Estimated by a model fitted to DFT

estimated r2SCAN+rVV10 predicts that NbAs (001) on Ca2SiO4 (100) (remark: this method failed a lab check: work of separation) has a work of separation per unit area of 1.54 J/m2.

estimated r2SCAN+rVV10 predicts that Pd(111) on N-ended TaN(11−21) (ε-TaN structure) (remark: this method has passed no lab check, and failed one on pairs that react) has an interface separation energy of 3.14 J/m2.

estimated r2SCAN+rVV10 predicts that TaC (100) on LiGa (111) has a work of separation per unit area of 1.32 J/m2.

estimated r2SCAN+rVV10 predicts that ScBO3 (10-14) on MgTe (10-10) has a work of separation per unit area of 0.85 J/m2.

estimated r2SCAN+rVV10 predicts that Pd2B (110) on tetragonal MoO2 (101) has a work of separation per unit area of 1.8 J/m2.

estimated r2SCAN+rVV10 gives Cs (100) on PrHg (100) a work of separation per unit area of 0.69 J/m2.

estimated r2SCAN+rVV10 gives LaMg3 (100) on Ru7B3 (0001) a work of separation per unit area of 3.69 J/m2.

estimated r2SCAN+rVV10 gives Fm-3m TaC(100) on Cmcm Pd3S(111) a work of separation per unit area of 2.79 J/m2.

estimated r2SCAN+rVV10 gives TiGa3 (101) on TaN (10-10) (P-62m) a work of separation per unit area of 3.48 J/m2.

estimated r2SCAN+rVV10 predicts that Ni (110) on Ti (0001) has a work of separation per unit area of 5.8 J/m2.

estimated r2SCAN+rVV10 gives Ga (001) on TiO2 (100) (P42/mnm) (remark: this method failed a lab check: work of separation) a work of separation per unit area of 0.47 J/m2.

estimated r2SCAN+rVV10 gives YNiSb (110) on Na2Te (111) a work of separation per unit area of 0.74 J/m2.

estimated r2SCAN+rVV10 gives YPt2 (100) on AlInAs2 (001) [zincblende (100)] (remark: this method failed a lab check: work of separation) a work of separation per unit area of 2.17 J/m2.

estimated r2SCAN+rVV10 predicts that MoN (10-10) on ilmenite-type CaSnO3 (01-12) (remark: this method failed a lab check: work of separation) has a work of separation per unit area of 2.49 J/m2.

estimated r2SCAN+rVV10 predicts that the Re (0001)/ScPO4 (100) (zircon structure) interface (remark: this method failed a lab check: a work of adhesion's change between two substrates) has an interface separation energy of 0.81 J/m2.

estimated r2SCAN+rVV10 gives LaRh2 (111) on Mg (0001) a work of separation per unit area of 2.03 J/m2.